Learned estimates of DFT results for materials that may not exist

Ca2Mg4Sc2Pt2O13 (Cmce), (100) surface / ML-r2SCAN meta-GGA / surface energy 1.5 J/m2